Predictions of a model fitted to DFT for known or invented materials.

Compound, Symmetry, System, Theory, Remark, Result
amorphous Si₀.₇₁Al₀.₂₅B₀.₀₄O₁.₈₅₅, -, -, ML-r2SCAN, a learned potential made the glass, static relative permittivity 4.4
Pt3Sn(111) on SiC(10−10) (4H structure), -, -, ML-r2SCAN+rVV10 with HSE06 band edges, -, n-type Schottky barrier height 1.9 eV
CaNdAlO4, Cmmm, (010) surface, an ML model of the study of adsorption in HSE06 (starting from r2SCAN's structures), -, ΔE_ads(CO) at the HSE06 level -0.5 eV
ZnSr₂O₃, "C2/c, monoclinic", (011) surface plane, ML-RPBE, -, ΔE_H (RPBE) 0.1 eV
Tl in the Mo matrix (T = 550 K), -, -, ML-r2SCAN, -, free energy change per solute atom on segregation from the bulk to grain boundaries -1.4 eV
ZnCu₃Mg₂, "P3̄m1, trigonal", -, ML-r2SCAN+rVV10, -, K_0 97 GPa
Zn₂AsN₃, "Cmc2₁, orthorhombic", -, ML-r2SCAN, -, static dielectric constant ε_0 11
LiWO2(VO4), P-1, -, ML-r2SCAN, -, ε_inf 4.4
SrAl2Te4, I422, -, ML-r2SCAN+rVV10, -, effective mass (holes) 0.6 m_e
Pt₂₁PdNi₁₂Cr₄, "P1̄, triclinic", -, ML-r2SCAN, -, formation energy from the elements -0.2 eV per atom
MgMoNa, "C2, monoclinic", -, ML-r2SCAN, -, estimated energy gap 0.0 eV
CrTl₂KF₆, "Fm3̄m, cubic", -, ML-r2SCAN+U, -, effective mass (holes) 13 m_e